Machine-learned estimates follow: all values approximate what the named method would give, and none is a calculation or measurement. Some random noise has been added.

We report the surrogate r2SCAN interfacial dopant segregation energy for the LaGe/Si(110) interface with In on a host lattice site (remark: an idealized interface) as -1.5 eV.
Our surrogate HSE06 estimate of the binding energy (positive if they attract) (between neutral defects) for a sodium-for-germanium substitution adjacent to a hydrogen-for-silicon substitution in zinc-blende Si0.5Ge0.5 (ordered alloy phase) is about 2.42 eV.
The surrogate HSE06 prediction for the E_bind (neutral defects, > 0 is attractive) of Nb_Al–Scᵢ in corundum (aluminium oxide) is about 2.22 eV.
Method: surrogate r2SCAN; property: segregation energy (minimum dopant energy over interface sites minus its energy within the semiconductor); structure: the Cu_i defect at an interface site in the ReSi/SiGe(001) stack (remark: an idealized interface); value: -1.7 eV.
With surrogate HSE06, the pairing energy (neutral defects, positive = bound) for H on Ge's site next to interstitial Al in diamond-cubic Ge (Fd-3m) is 4.1 eV.
Turning to one Na atom in an interstitial position sitting between the NiSb (NiAs type) film and the Si(001) surface (remark: an idealized interface), the surrogate r2SCAN best-site segregation energy (interface minus semiconductor interior) amounts to about -2.1 eV.
For the Hf interstitial at the interface between AlO₁.₂₉N₀.₁₄ and Si(001) (remark: an idealized interface; a learned potential made the glass), the surrogate r2SCAN segregation energy is about -0.66 eV.
The surrogate r2SCAN data give the separation energy per unit area (after relaxation, impurity kept on the side that minimizes the energy) for a film of Os(0001) on ZrO2-terminated cubic perovskite-structured BaZrO₃(001) with N at 6.6 atoms per nm² at the interface (remark: not checked against measurements) as about 0.61 J m-2.
